Ga2OF8 (P1) by ML-r2SCAN+U+rVV10 and HSE06 → static k value 6.0
V2Co2BaO8 (R-3) by ML-r2SCAN+U and HSE06 → static k value 12
Sc3BO6 (Pnma) by ML-r2SCAN+U and HSE06 → static k value 14
OsMoTl4F10 (Cm) by ML-r2SCAN+U and HSE06 → static k value 14
NbLuO4 (I41md) by ML-HSE06 → static k value 66
GdLaRb2O4 (P-3m1) by ML-r2SCANh → static k value 17
C24H20N2O10Pb2 (P-1) by ML-r2SCAN and r2SCAN+rVV10 → static k value 5.6
Mg9O2F14 (P-3) by ML-r2SCAN → static k value 6.3
AlSrF5 (C2) by ML-r2SCAN → static k value 7
Rb3AsS3 (P213) by ML-r2SCAN and r2SCAN+rVV10 → static k value 7
TiPuBaO6 (Pnma) by ML-r2SCAN → static k value 19
Bi3SbTe6 (P21/m) by ML-r2SCAN and r2SCAN+rVV10 → static k value 57
CaAl2Si2O8 (P-1) by ML-r2SCAN → static k value 7
Ta2EuLaO8 (P1) by ML-r2SCAN → static k value 25
C14H6F8Si (C2/c) by ML-r2SCAN and r2SCAN+rVV10 → static k value 3.6
LuAgF6 (P-1) by ML-r2SCAN+U+rVV10 and HSE06 → static k value 7